Calculated results with some random noise added

approximate HSE06 gives the S_O-Sn_Si complex in low quartz (SiO2) (remark: S_O–Sn_Si(+3) may not be converged; S_O(+2) may not be converged; the host may rearrange around S_O(+2)) a binding energy evaluated at the valence band's top of 3.15 eV.